At the ML-r2SCAN+U+rVV10 level, CdBr3 [R-3] shows a formation energy per atom of -0.69 eV atom⁻¹.
At the ML-HSE06+D3 level, Sn(AsF6)2 [Fd-3m] shows a formation energy per atom of -2.22 eV atom⁻¹.
At the ML-r2SCAN meta-GGA level, titanium platinum silicide (Ti2PtSi2) [P4/mbm] shows a formation energy per atom of -0.92 eV atom⁻¹.
According to ML-r2SCAN meta-GGA, ordered Sr0.6Ca0.4 [R-3m] has a formation energy per atom of 0.04 eV atom⁻¹.